In place of calculations or measurements, all entries below give a machine-learned model's estimate of what the named method would yield. Some random noise has been added.

According to estimated HSE06, the binding energy E_b (neutral defects, energy cost of separating the pair) for P_{Zr}-V_{O} in monoclinic ordered Hf0.5Zr0.5O2 (Pc, no. 7, alloy in an ordered configuration) equals 1.0 eV.
Checked the estimated r²SCAN best-site segregation energy for an extra Li atom between lattice sites in the interfacial region of a-Ho<sub>0.7</sub>Si<sub>0.3</sub>O<sub>1.41</sub>N<sub>0.16</sub>/Ge(001) (remark: an idealized interface; a learned potential made the glass) and got -2.3 eV.
Applied to NiAl(110) bonded to CoSi<sub>2</sub>(111) with 12.3 atoms of Si per square nanometre in between (remark: this method has passed no lab check, and failed one on pairs that react), estimated r2SCAN+rVV10 gives the relaxed interfacial work of separation as 2.3 J/m^2.
For an interstitial H atom trapped by the dopant-decorated vacancy Al2V in α-Ge, the estimated HSE06 interstitial detachment energy (cost of moving the added interstitial far from the cluster, all species neutral) is 2.30 eV.
Question: For an overlayer of Pd(001) on RuO<sub>2</sub>(100) with 10.8 S atoms per square nanometre at the buried interface (remark: this method has passed no lab check, and failed one on pairs that react), what is the relaxed separation work in estimated r2SCAN+rVV10? Answer: about 0.6 J/m^2.
With exchange and correlation described by estimated HSE06, the complex binding energy (neutral pair from neutral constituents, energy released on pairing) for Bi substituting for Sc next to H at an interstitial site in cubic scandium oxide is 0.80 eV.
Property: binding energy (positive if they attract) (between neutral defects); system: a vacancy of W next to vanadium on W's site in 2H-WS2 (P63/mmc); estimated HSE06 value: 0.1 eV.
When the Pt<sub>2</sub>Ga<sub>3</sub>/Si(111) interface with a single Mg atom replacing Si (remark: an idealized interface) is treated with estimated r²SCAN, the segregation energy per atom (most stable interface position minus a position inside the semiconductor) is -3.38 eV.
The estimated r²SCAN number for the segregation energy per dopant atom of W (bcc) on Si(111) with the F interstitial at the interface (remark: an idealized interface) is -1.0 eV.
With the estimated r²SCAN functional, the segregation energy (energy change on moving the dopant from inside the semiconductor to its most stable interface site) for an interstitial Hf atom at the boundary between Si(001) and a film of Mg (hcp) (remark: an idealized interface) works out to -1.3 eV.
As for Ta-ended tungsten carbide-structured TaN(10-11) covered first with 0.12 ML of F and then with Ag(111) (remark: this method has passed no lab check, and failed one on pairs that react), the impurity-modified work of separation with estimated r2SCAN+rVV10 comes out at 2.4 J/m^2.
The estimated r2SCAN+rVV10 value of the relaxed separation work (lower of the values for leaving the impurity on the film or on the substrate) for Ta-ended Ta<sub>2</sub>N(0001) covered first with 2.5 O atoms per square nanometre and then with In(101) (remark: this method has passed no lab check, and failed one on pairs that react) is 2.3 J/m^2.
